1. amorphous ZrO₂ with a Hf₃Al metal gate: ML-r2SCAN (remark: a learned potential made the glass; this method failed a lab check) effective gate work function φ_m,eff 3.71 eV
2. amorphous Al₂O₃ with a crystalline V₃WRu₄ metal gate, with 7 interfacial O atoms per nm²: ML-r2SCAN (remark: a learned potential made the glass; this method failed a lab check) effective gate work function φ_m,eff 5.06 eV
3. crystalline Co3NiN4 on amorphous HfSiO4: ML-r2SCAN (remark: a learned potential made the glass; this method failed a lab check) effective gate work function φ_m,eff 4.64 eV
4. amorphous HfO₂ with a crystalline Nb₃Ir metal gate: ML-r2SCAN (remark: a learned potential made the glass; this method failed a lab check) effective gate work function φ_m,eff 3.91 eV
5. amorphous HfSiO₄ with a Nb₃Sb metal gate: ML-r2SCAN (remark: a learned potential made the glass; this method failed a lab check) effective gate work function φ_m,eff 4.30 eV
6. amorphous ZrO₂ with a crystalline W₃Tc metal gate, with 7 interfacial O atoms per nm²: ML-r2SCAN (remark: a learned potential made the glass; this method failed a lab check) effective gate work function φ_m,eff 4.44 eV
7. amorphous ZrO₂ with a largely disordered OsPd metal gate: ML-r2SCAN (remark: a learned potential made the glass; this method failed a lab check) effective gate work function φ_m,eff 4.67 eV
8. crystalline MoWC2 on amorphous Al2O3: ML-r2SCAN (remark: a learned potential made the glass; this method failed a lab check) effective gate work function φ_m,eff 4.19 eV
9. amorphous Al₂O₃ with a Be₃W metal gate, with 2 interfacial O atoms per nm²: ML-r2SCAN (remark: a learned potential made the glass; this method failed a lab check) effective gate work function φ_m,eff 3.95 eV
10. amorphous HfO₂ with a Fe₃Ti metal gate: ML-r2SCAN (remark: a learned potential made the glass; this method failed a lab check) effective gate work function φ_m,eff 3.87 eV
11. amorphous HfO₂ with a crystalline Ta₃NbN₄ metal gate: ML-r2SCAN (remark: a learned potential made the glass; this method failed a lab check) effective gate work function φ_m,eff 4.62 eV
12. crystalline TaWN2 on amorphous HfO2 with 7 O/nm² between them: ML-r2SCAN (remark: a learned potential made the glass; this method failed a lab check) effective gate work function φ_m,eff 5.06 eV
13. amorphous ZrO₂ with a crystalline Mo₃GaN₄ metal gate: ML-r2SCAN (remark: a learned potential made the glass; this method failed a lab check) effective gate work function φ_m,eff 3.86 eV
14. GaZn on amorphous HfSiO4 with 7 O/nm² between them: ML-r2SCAN (remark: a learned potential made the glass; this method failed a lab check) effective gate work function φ_m,eff 4.76 eV
15. TaNb on amorphous HfO2: ML-r2SCAN (remark: a learned potential made the glass; this method failed a lab check) effective gate work function φ_m,eff 3.74 eV
16. amorphous HfO₂ with a Sn₃Mo metal gate: ML-r2SCAN (remark: a learned potential made the glass; this method failed a lab check) effective gate work function φ_m,eff 4.22 eV